Estimates, from a fitted model

# ML-estimated volume per atom [Å³ per atom]; ML-estimated energy of formation [eV per atom]
orthorhombic LiEu₂.₈₂Bi₀.₁₈SiO₄Cl₃ [Pmna, no. 53] = 18.25 -2.96
Ba₂CS₂O₆ = 16.46 -2.24
Ag₂CdSe₂ = 22.3 -0.35
hexagonal PdAs [P6₃/mmc, no. 194] = 16.78 -0.41
Ta₃Ca₂K₂O₁₀ = 13.79 -3.08
H₄HgOW₃ = 10.64 -0.18
Ba0.5Sr1.5GaSbO6 = 12.57 -2.60
Ni₄O = 10.40 -0.32